# Estimates from a network trained on simulations for known or invented materials

cobalt(0001)–sodium chloride (110) interface | ML-r2SCAN+rVV10 with HSE06 band edges | n-type SBH: 2.52 eV
Cu3Au(111)–niobium pentoxide (111) interface | ML-r2SCAN+rVV10 with HSE06 band edges | n-type SBH: 0.56 eV
gold(111)–ceria(111) interface | ML-r2SCAN+rVV10 with HSE06 band edges | n-type SBH: 0.99 eV
strontium(111)–lanthanum oxybromide (001) interface | ML-r2SCAN+rVV10 with HSE06 band edges | n-type SBH: 0.42 eV
CuPd(110)–Zr-terminated calcium zirconate (010) interface | ML-r2SCAN+rVV10 with HSE06 band edges | n-type SBH: 2.66 eV
antimony(0001)–potassium chloride (110) interface | ML-r2SCAN+rVV10 with HSE06 band edges | n-type SBH: 3.51 eV
vanadium(110)–Ca-terminated calcium zirconate (010) interface | ML-r2SCAN+rVV10 with HSE06 band edges | n-type SBH: 0.90 eV
iron(110)–disilicon dinitride oxide (010) interface | ML-r2SCAN+rVV10 with HSE06 band edges | n-type SBH: 3.90 eV
Ir(111) on SrF2(111) (fluorite structure) | ML-r2SCAN+rVV10 with HSE06 band edges | n-type SBH: 4.30 eV
silver(111)–zinc blende-type boron nitride (110) interface | ML-r2SCAN+rVV10 with HSE06 band edges | n-type SBH: 2.07 eV
Pb(111) on LiCl(001) (rock salt structure) | ML-r2SCAN+rVV10 with HSE06 band edges | n-type SBH: 3.66 eV
Mg(0001) on CaTiO3(001) (orthorhombic perovskite structure) | ML-r2SCAN+rVV10 with HSE06 band edges | n-type SBH: -0.03 eV